Ba₂SrBiBr₃O₃ (Pnma, No. 62) by ML-r²SCAN -> hole effective mass along [001] 11.1 m0
Mg7SnO8 (P4/mmm) by ML-r2SCAN+U -> hole effective mass along [001] 2.12 m0
DyBiCu2O2Se2 (P4mm) by ML-r²SCAN -> hole effective mass along [001] 4.6 m0
YBH₂O₅ (C2/m, No. 12) by ML-r2SCAN+U+rVV10 -> hole effective mass along [001] 2.19 m0
KTl2ZnF5 (Immm) by ML-r²SCAN -> hole effective mass along [001] 3.3 m0
BaSrNb4O12 (P4/mmm) by ML-r²SCAN -> hole effective mass along [001] 1.73 m0
YGa₃(FeO₃)₄ (R32, No. 155) by ML-r²SCAN -> hole effective mass along [001] 4.0 m0
MgBaFe₄O₈ (R3m, No. 160) by ML-r2SCAN+U -> hole effective mass along [001] 4.0 m0
Sr₇Pa₄ZrF₄₄ (P4₁22, No. 91) by ML-r²SCAN -> hole effective mass along [001] 13.1 m0
RbCsS (Pnma, No. 62) by ML-r2SCAN+rVV10 -> hole effective mass along [001] 3.0 m0
Cs₂NaAlAs₂ (P2₁/m, No. 11) by ML-r2SCAN+rVV10 -> hole effective mass along [001] 1.39 m0
Cd₃Al₂SeS₅ (R3, No. 146) by ML-r²SCAN -> hole effective mass along [001] 2.14 m0
YBi₃O₆ (Pcca, No. 54) by ML-r²SCAN -> hole effective mass along [001] 2.18 m0
CaSr₂WN₄ (Pbca, No. 61) by ML-r²SCAN -> hole effective mass along [001] 7.3 m0
Sr₂DyFe₂AlO₇ (P1̄, No. 2) by ML-r2SCAN+U -> hole effective mass along [001] 4.2 m0
LiGdScMnF₉ (R3, No. 146) by ML-r²SCAN -> hole effective mass along [001] 21.0 m0
(NO₂)TaF₆ (Cmmm, No. 65) by ML-r2SCAN+rVV10 -> hole effective mass along [001] 7.3 m0
K₂BeSb₄F₁₆ (P1̄, No. 2) by ML-r2SCAN+rVV10 -> hole effective mass along [001] 5.8 m0
La3(TeO3)4F (P63mc) by ML-r²SCAN -> hole effective mass along [001] 4.9 m0
Tl₅CrBr₈ (Cmmm, No. 65) by ML-r2SCAN+U+rVV10 -> hole effective mass along [001] 1.26 m0
ScF₃ (P6/mmm, No. 191) by ML-r²SCAN -> hole effective mass along [001] 2.32 m0
Ra₅Sr₅As₆Cl₂O₂₄ (P6₃/m, No. 176) by ML-r²SCAN -> hole effective mass along [001] 5.7 m0
Sr₂BiVO₆ (Cmc2₁, No. 36) by ML-r²SCAN -> hole effective mass along [001] 2.35 m0
SrMo₂O₅ (P1̄, No. 2) by ML-r²SCAN -> hole effective mass along [001] 3.3 m0
C₉H₃Fe₂FO₆ (C2/c, No. 15) by ML-r2SCAN+rVV10 -> hole effective mass along [001] 21.5 m0
C₁₁H₁₄N₄ (P1̄, No. 2) by ML-r2SCAN+rVV10 -> hole effective mass along [001] 4.4 m0
Rb3Bi2ScSe6 (C2/m) by ML-r2SCAN+rVV10 -> hole effective mass along [001] 3.4 m0
SrCa₂BeSe₄ (Cmcm, No. 63) by ML-r2SCAN+rVV10 -> hole effective mass along [001] 0.52 m0
BTiO₂N (I2₁2₁2₁, No. 24) by ML-r²SCAN -> hole effective mass along [001] 1.46 m0
GeAs4 (P41212) by ML-r²SCAN -> hole effective mass along [001] 0.92 m0
Ba₃Al₃P₃IrO₁₇ (Cmcm, No. 63) by ML-r²SCAN -> hole effective mass along [001] 6.9 m0
RbInAsH (P3m1, No. 156) by ML-r²SCAN -> hole effective mass along [001] 3.7 m0